{"compound": "a-Hf0.46Al0.39Zr0.15O1.203N0.401", "method": "ML-r2SCAN with HSE06's shift", "remark": "a learned potential made the glass; this method failed a lab check", "predicted Tauc-plot optical bandgap [eV]": 3.91}
{"compound": "amorphous Si41Se38Ge21", "method": "ML-r2SCAN with HSE06's shift", "remark": "a learned potential made the glass; this method failed a lab check", "predicted Tauc-plot optical bandgap [eV]": 1.29}
{"compound": "amorphous Ba76Ca20Zr4 oxide", "method": "ML-r2SCAN with HSE06's shift", "remark": "a learned potential made the glass; this method failed a lab check", "predicted Tauc-plot optical bandgap [eV]": 3.64}
{"compound": "a-Si0.81P0.19O0.466N1.086", "method": "ML-r2SCAN with HSE06's shift", "remark": "a learned potential made the glass; this method failed a lab check", "predicted Tauc-plot optical bandgap [eV]": 4.86}
{"compound": "a-Zr0.57Si0.29Ca0.14O1.353N0.338", "method": "ML-r2SCAN with HSE06's shift", "remark": "a learned potential made the glass; this method failed a lab check", "predicted Tauc-plot optical bandgap [eV]": 4.01}
{"compound": "amorphous Si47Hf37La16 oxide", "method": "ML-r2SCAN with HSE06's shift", "remark": "a learned potential made the glass; this method failed a lab check", "predicted Tauc-plot optical bandgap [eV]": 6.10}
{"compound": "a-(Al2O3)0.282(HfO2)0.462(ZrO2)0.154(SiO2)0.103", "method": "ML-r2SCAN with HSE06's shift", "remark": "a learned potential made the glass; this method failed a lab check", "predicted Tauc-plot optical bandgap [eV]": 5.61}
{"compound": "amorphous Hf44Al41Si15 oxynitride with 18% N", "method": "ML-r2SCAN with HSE06's shift", "remark": "a learned potential made the glass; this method failed a lab check", "predicted Tauc-plot optical bandgap [eV]": 4.52}
{"compound": "a-Nb34Si34As32", "method": "ML-r2SCAN with HSE06's shift", "remark": "a learned potential made the glass; this method failed a lab check", "predicted Tauc-plot optical bandgap [eV]": 2.20}
{"compound": "a-Al0.78B0.11Si0.11O0.894N0.44", "method": "ML-r2SCAN with HSE06's shift", "remark": "a learned potential made the glass; this method failed a lab check", "predicted Tauc-plot optical bandgap [eV]": 4.95}
{"compound": "amorphous Ti59Zr34Hf7 oxide", "method": "ML-r2SCAN with HSE06's shift", "remark": "a learned potential made the glass; this method failed a lab check", "predicted Tauc-plot optical bandgap [eV]": 4.16}
{"compound": "amorphous Zn15Sb9Ge4Se72", "method": "ML-r2SCAN with HSE06's shift", "remark": "a learned potential made the glass; this method failed a lab check", "predicted Tauc-plot optical bandgap [eV]": 1.38}
{"compound": "amorphous Si92B8 oxynitride with 33% N", "method": "ML-r2SCAN with HSE06's shift", "remark": "a learned potential made the glass; this method failed a lab check", "predicted Tauc-plot optical bandgap [eV]": 5.39}
{"compound": "a-B0.61Y0.39O0.879N0.414", "method": "ML-r2SCAN with HSE06's shift", "remark": "a learned potential made the glass; this method failed a lab check", "predicted Tauc-plot optical bandgap [eV]": 4.56}
{"compound": "amorphous As5Se87Te8", "method": "ML-r2SCAN with HSE06's shift", "remark": "a learned potential made the glass; this method failed a lab check", "predicted Tauc-plot optical bandgap [eV]": 1.26}
{"compound": "a-Zr0.91Al0.09O0.998N0.638", "method": "ML-r2SCAN with HSE06's shift", "remark": "a learned potential made the glass; this method failed a lab check", "predicted Tauc-plot optical bandgap [eV]": 3.23}
{"compound": "a-Ge16Sb43Te41", "method": "ML-r2SCAN with HSE06's shift", "remark": "a learned potential made the glass; this method failed a lab check", "predicted Tauc-plot optical bandgap [eV]": 0.37}
{"compound": "a-(ZrO2)0.796(ZnO)0.143(TeO2)0.041(Nb2O5)0.02", "method": "ML-r2SCAN with HSE06's shift", "remark": "a learned potential made the glass; this method failed a lab check", "predicted Tauc-plot optical bandgap [eV]": 4.62}
{"compound": "a-Ta0.6Nb0.34Si0.06O0.674N1.198", "method": "ML-r2SCAN with HSE06's shift", "remark": "a learned potential made the glass; this method failed a lab check", "predicted Tauc-plot optical bandgap [eV]": 2.97}
{"compound": "a-P9Se79S12", "method": "ML-r2SCAN with HSE06's shift", "remark": "a learned potential made the glass; this method failed a lab check", "predicted Tauc-plot optical bandgap [eV]": 1.54}
{"compound": "amorphous C69Sc31 oxide", "method": "ML-r2SCAN with HSE06's shift", "remark": "a learned potential made the glass; this method failed a lab check", "predicted Tauc-plot optical bandgap [eV]": 5.80}
{"compound": "amorphous Hf50La22Ti19V9 oxide", "method": "ML-r2SCAN with HSE06's shift", "remark": "a learned potential made the glass; this method failed a lab check", "predicted Tauc-plot optical bandgap [eV]": 4.26}
{"compound": "amorphous Al51Si34W15 oxide", "method": "ML-r2SCAN with HSE06's shift", "remark": "a learned potential made the glass; this method failed a lab check", "predicted Tauc-plot optical bandgap [eV]": 4.61}
{"compound": "amorphous Zr76Hf13Si7Al4 oxynitride with 65% N", "method": "ML-r2SCAN with HSE06's shift", "remark": "a learned potential made the glass; this method failed a lab check", "predicted Tauc-plot optical bandgap [eV]": 2.90}
{"compound": "amorphous Bi50Te32Al18 oxide", "method": "ML-r2SCAN with HSE06's shift", "remark": "a learned potential made the glass; this method failed a lab check", "predicted Tauc-plot optical bandgap [eV]": 3.55}
{"compound": "a-(ZrO2)0.619(SiO2)0.365(Ta2O5)0.015", "method": "ML-r2SCAN with HSE06's shift", "remark": "a learned potential made the glass; this method failed a lab check", "predicted Tauc-plot optical bandgap [eV]": 5.33}
{"compound": "a-Al15Ge31Te54", "method": "ML-r2SCAN with HSE06's shift", "remark": "a learned potential made the glass; this method failed a lab check", "predicted Tauc-plot optical bandgap [eV]": 0.67}
{"compound": "a-Hf0.4Zr0.36Al0.24O1.487N0.262", "method": "ML-r2SCAN with HSE06's shift", "remark": "a learned potential made the glass; this method failed a lab check", "predicted Tauc-plot optical bandgap [eV]": 4.04}
{"compound": "amorphous Ta-Ti-Al-Nb-O (cation ratio Ta:Ti:Al:Nb = 48:26:19:7)", "method": "ML-r2SCAN with HSE06's shift", "remark": "a learned potential made the glass; this method failed a lab check", "predicted Tauc-plot optical bandgap [eV]": 4.36}
{"compound": "a-(Ta2O5)0.61(Bi2O3)0.26(Nb2O5)0.13", "method": "ML-r2SCAN with HSE06's shift", "remark": "a learned potential made the glass; this method failed a lab check", "predicted Tauc-plot optical bandgap [eV]": 4.21}
{"compound": "amorphous Si58La36Al6 oxynitride with 50% N", "method": "ML-r2SCAN with HSE06's shift", "remark": "a learned potential made the glass; this method failed a lab check", "predicted Tauc-plot optical bandgap [eV]": 4.20}
{"compound": "amorphous Ge10Se69Al21", "method": "ML-r2SCAN with HSE06's shift", "remark": "a learned potential made the glass; this method failed a lab check", "predicted Tauc-plot optical bandgap [eV]": 1.71}